# Surrogate-model predictions for materials that may not exist (not first-principles results)

Crystal & Space group & System & Functional & Remark & Result \\
\hline
Hf2Ba3O7 & I4/mmm, no. 139 & (112) surface, from the bulk band edges & ML-HSE & - & ionization potential 5.0 eV \\
amorphous Si31As13Ge10Se46 & - & - & ML-r²SCAN & a learned potential made the glass & total dielectric constant (electronic + ionic) 9 \\
Cr2SrF8 & I422, no. 97 & Cr/Sr site exchange, charge: 0 & ML-r²SCAN & - & energy cost of swapping two nearby atoms 4.2 eV \\
Ca4TiO4 & P4/nmm & - & ML-r²SCAN & - & bulk modulus B 105 GPa \\
monolayer GaSe on Ru(0001) & - & - & ML-r2SCAN+rVV10 with HSE06 band edges & this method failed a lab check & Φ_Bn 0.9 eV \\
ordered Hg0.2Mg0.8SiAs2 & C2, no. 5 & - & ML-r2SCANh & - & low-frequency dielectric constant 12 \\
C12H21NO4 & P1, no. 1 & - & ML-r2SCAN+rVV10 & - & m_e* 7 m0 \\
ordered CdSe0.75S0.25 & Pmn21, no. 31 & vanadium atom occupying a Cd lattice site & an ML model of the study of a defect (r2SCAN+rVV10, against HSE06's band edges, with one trapped carrier's self-interaction removed) & further charges may be stable & E_form (mid-gap Fermi level, growth conditions favoring the defect) 0.8 eV \\
Cd3Be on amorphous SiO2 & - & - & ML-r²SCAN & a learned potential made the glass; this method failed a lab check & effective metal work function 3.8 eV \\
a-Zr29.6Y10.4O30N30 & - & - & ML-r2SCAN+rVV10 & a learned potential made the glass & elastic modulus 136 GPa \\
BaIrAs2 & Cmcm & - & ML-r2SCAN+rVV10 & - & heat of formation -0.8 eV atom⁻¹ \\
Si3TeC5 & Cmce & - & ML-r2SCAN+rVV10 & - & heat of formation 0.1 eV atom⁻¹ \\
Zn0.6875Mg0.3125O/Al0.9375In0.0625N heterojunction, pseudomorphic on In0.25Al0.125Ga0.625N(0001) & - & - & ML-HSE06 + spin-orbit coupling & this method failed a lab check & valence band offset E_v(Mg0.3125Zn0.6875O) − E_v(In0.0625Al0.9375N) 0.2 eV \\
ordered AlSb0.75As0.25 & I-42m, no. 121 & point defect Sb_As, at the allowed chemical potentials that minimize its formation energy & ML-r2SCAN+rVV10 with HSE06 band edges & further charges may be stable & formation energy (E_F = E_g/2) 0.0 eV \\
NaO2 & Cmce, no. 64 & point defect Va_O×, oxygen chemical potential at its upper limit & ML-HSE & - & energy of formation 0.7 eV \\
amorphous indium zinc lanthanum oxide (In0.75Zn0.2La0.05O1.4) & - & - & ML-r2SCAN+rVV10 & a learned potential made the glass & formation energy per atom -1.8 eV atom⁻¹ \\